Machine-learning estimates, not calculations

ML-predicted HSE06 run on polar orthorhombic HfO2 [Pca21], C on O's site next to interstitial Co finished: binding energy (positive if they attract) (C_O(-1) + Co_i(+1) → C_O–Co_i(0)) = 1.7 eV
estimated HSE06 run on zinc-blende InP, C_P substitutional defect and a single Ti atom replacing In on neighbouring sites finished: pair binding energy (C_P(-1) + Ti_In(+1) → C_P–Ti_In(0)) = 0.41 eV
surrogate HSE06 run on zinc-blende GaAs [F-43m], complex of Cu on the Ga site and Li on the Ga site (remark: shallow levels aren't counted) finished: 0/-1 thermodynamic level (from VBM) = 0.2 eV
ML-HSE06 run on Cu2O [Pn-3m], Ga on Cu's site next to S on O's site finished: binding energy (positive if they attract) (Fermi level at mid-gap) = -0.04 eV
ML-predicted HSE06 run on beta-Si3N4 [P63/m], complex of a C interstitial and a Na_i interstitial finished: binding energy (positive if they attract) (C_i(+1) + Na_i(+1) → C_i–Na_i(+2)) = -0.3 eV
ML-HSE06 run on hafnon, HfSiO4, In on Si's site next to P on Si's site (remark: shallow levels aren't counted) finished: (-2/-4) level measured from the valence band maximum = 6.76 eV
ML-predicted HSE06 run on α-Al2O3, Cu on Al's site next to interstitial O (remark: shallow levels aren't counted) finished: +2/+1 level, VBM-referenced = 0.3 eV
ML-HSE06 run on wurtzite AlN, Y on the Al sublattice and Zn on the Al sublattice side by side finished: binding energy, neutral complex from neutral partners = 0.16 eV
surrogate HSE06 run on wurtzite ZnO [P63mc], Mg atom occupying a Zn site next to a F atom at an interstitial site finished: complex binding energy for total charge -1 = 0.3 eV
surrogate HSE06 run on anatase TiO2, Hf_Ti substitution beside Ga in place of one O atom (remark: shallow levels aren't counted) finished: (0/-1) level measured from the valence band maximum = 3.02 eV
ML-predicted HSE06 run on 4H-SiC, Sc substituting for Si immediately neighbouring a single K atom replacing Si finished: charge-conserving binding energy for K_Si(+1) + Sc_Si(0) → K_Si–Sc_Si(+1) = 0.51 eV
estimated HSE06 run on Y2O3, vacancy-mediated As_O (V_O partner) carrying total charge +1, bixbyite finished: migration barrier = 2.27 eV
ML-estimated HSE06 run on zinc-blende AlAs [F-43m], 1NN complex of W occupying one Al site with Be substituting for Al (remark: shallow levels aren't counted) finished: thermodynamic charge transition level (+1/0) from the valence band = 0.9 eV
ML-r2SCAN run on GeO2 [P3121], Cr migration by the interstitial mechanism, α-quartz, charge +4 finished: migration barrier = 1.14 eV
surrogate HSE06 run on orthorhombic Si2N2O, F replacing a N atom next to Sc replacing a Si atom finished: binding energy of the complex formed via F_N(0) + Sc_Si(-1) → F_N–Sc_Si(-1) = 1.02 eV
surrogate HSE06 run on bixbyite In2O3, nearest-neighbor pair of a V_In vacancy and a vacant In site (remark: shallow levels aren't counted) finished: (+2/+1) level measured from the valence band maximum = 0.59 eV